Estimated by a model fitted to DFT

- GaSb, +1 state of interstitial Zr, zinc-blende: ML-predicted r2SCAN diffusion barrier 1.59 eV
- LaAlO3, +3 state of the Fe interstitial, rhombohedral: ML-HSE06 energy barrier for diffusion (excluding formation) 2.11 eV
- HfO2, diffusing In interstitials carrying total charge +1, monoclinic: surrogate r2SCAN diffusion barrier 2.2 eV
- Si (space group Fd-3m), migration of interstitial B, diamond-cubic, charge +3: surrogate HSE06 migration barrier 0.56 eV
- GeO2, interstitial Cr atom carrying total charge +1, α-quartz: surrogate r2SCAN migration barrier 0.24 eV
- CoSi2, Hf_Co–V_Co pair, fluorite-type: surrogate r2SCAN diffusion barrier 2.7 eV
- Al2O3, Sb on interstitial sites in the +3 charge state, corundum: ML-HSE06 hopping barrier for long-range diffusion 3.16 eV
- garnet Y3Al5O12, Ta in interstitial configuration, q = 0: ML-predicted r2SCAN activation energy for migration 1.08 eV
- WS2 (space group P63/mmc), La atom at an interstitial site carrying total charge +3, bulk 2H: ML-r2SCAN migration barrier 1.52 eV
- CaF2 (space group Fm-3m), migration of interstitial Ge, fluorite-type, charge 0: surrogate HSE06 migration barrier 0.74 eV
- BAs (space group F-43m), Mo migration by the vacancy mechanism, zinc-blende, on B's site, paired with a vacancy of B, charge -1: ML-predicted HSE06 hopping barrier for long-range diffusion 3.71 eV
- In2O3 (space group Ia-3), Pd_i^0, bixbyite: estimated r2SCAN energy barrier for diffusion (excluding formation) 0.75 eV
- SrTiO3 (space group I4/mcm), vacancy-mediated Se diffusion, tetragonal, on O's site, paired with a vacancy of O, charge +2: ML-estimated r2SCAN migration barrier 1.17 eV
- zinc-blende GaP, Ta on interstitial sites, q = +1: estimated r2SCAN activation energy for migration 1.46 eV
- ZnTe (space group F-43m), Br(i), q = +3, zinc-blende: estimated r2SCAN activation energy for migration 0.93 eV
- wurtzite ZnO, As_int carrying total charge -1: ML-estimated r2SCAN migration barrier 1.01 eV
- Sc2O3 (space group Ia-3), Ag migration by the interstitial mechanism, bixbyite, charge +2: ML-predicted HSE06 migration energy 1.52 eV
- AlAs, N on interstitial sites in charge state +1, zinc-blende: estimated r2SCAN long-range migration barrier 1.61 eV
- β-Ga2O3, mobile interstitial C with charge +2: ML-estimated HSE06 hopping barrier for long-range diffusion 1.42 eV
- monoclinic ZrO2, interstitial Cu atom, q = 0: ML-predicted r2SCAN energy barrier for diffusion (excluding formation) 1.87 eV
- SiC, Mg_Si bound to a nearest-neighbour Si vacancy with charge -4, 4H: estimated HSE06 kinetic barrier to long-range diffusion 3.65 eV
- HfSiO4 (space group I41/amd), interstitial Mo atom in charge state +4, zircon-type: ML-HSE06 migration barrier 1.16 eV
- BN (space group P63/mmc), mobile interstitial Co carrying total charge -1, hexagonal: estimated HSE06 hopping barrier for long-range diffusion 0.23 eV
- ZnSe (space group F-43m), Pt migration by the interstitial mechanism, zinc-blende, charge 0: estimated r2SCAN long-range migration barrier 0.68 eV